Machine-learning estimates, not calculations

theta-aluminum oxide, Ti–Na defect pair (Ti_Al–Na_i); ML-predicted HSE06; Eb (isolated defects minus complex) for neutral defects: 1.82 eV